Predictions of a model fitted to DFT (not first-principles results).

When Ag3FeBr5 [I4/mcm] is calculated with ML-r2SCAN+U+rVV10 and HSE06, the phonon contribution to the static permittivity is 4.56.
We ran ML-DFT (r2SCAN) on ZnNi(CaN)4 [P4_2/mcm] and found that its phonon contribution to the static permittivity is 8.9.
When SrZnGe(AsO4)2 [P-1] is calculated with ML-r2SCAN+U and HSE06, the phonon contribution to the static permittivity is 6.8.
We ran ML-DFT (r2SCAN) on TlInO2 [R-3m] and found that its phonon contribution to the static permittivity is 18.6.
When Th2Tl2NiS8 [R3] is calculated with ML-r2SCAN and r2SCAN+rVV10, the phonon contribution to the static permittivity is 14.7.
When Cr3B2H3F18 [P2_1/m] is calculated with ML-r2SCAN+U and HSE06, the phonon contribution to the static permittivity is 2.35.
We ran ML-DFT (r2SCAN) on BaFe(CO3)2 [C2/c] and found that its phonon contribution to the static permittivity is 6.3.
When rock-salt KF is calculated with ML-DFT (r2SCAN), the phonon contribution to the static permittivity is 3.54.
When Ag2MgF4 [Pbam] is calculated with ML-DFT (r2SCAN), the phonon contribution to the static permittivity is 5.5.
When Y2NCl3 [P2/m] is calculated with ML-r2SCAN and HSE06, the phonon contribution to the static permittivity is 5.7.
When Ga2CrBiO8 [Cmmm] is calculated with ML-r2SCAN+U and HSE06, the phonon contribution to the static permittivity is 25.6.
We ran ML-r2SCAN+U and HSE06 on MgFeCo4O8 [Cm] and found that its phonon contribution to the static permittivity is 4.30.
We ran ML-r2SCAN and r2SCAN+rVV10 on Cd(BrO3)2 [P2_1] and found that its phonon contribution to the static permittivity is 3.41.
When La2TaNbV2O12 [P4mm] is calculated with ML-r2SCAN+U and HSE06, the phonon contribution to the static permittivity is 49.
We ran ML-r2SCAN+U and HSE06 on TaFeGe2MoO10 [P21/c] and found that its phonon contribution to the static permittivity is 21.0.
We ran ML-r2SCAN+rVV10 and HSE06 on CuH6C2S2F6 [C2/m] and found that its phonon contribution to the static permittivity is 1.55.